Surrogate-model predictions

| Formula | Functional | Work of separation [J m-2] |
|---|---|---|
| I-4 ZnGa<sub>2</sub>Te<sub>4</sub>(100)/I-42d CdGeAs<sub>2</sub>(100) junction | surrogate r2SCAN+rVV10 | 1.2 |
| Pnma PdGe(011)/I4/mcm W<sub>2</sub>B(101) junction | surrogate r2SCAN+rVV10 | 3.5 |
| Pnnm FeP<sub>2</sub>(101)/P-43m Cu<sub>3</sub>TaSe<sub>4</sub>(100) junction | surrogate r2SCAN+rVV10 | 1.1 |
| P2<sub>1</sub>/c LaTaO<sub>4</sub>(100)/F-43m AlAs(110) junction | surrogate r2SCAN+rVV10 | 1.3 |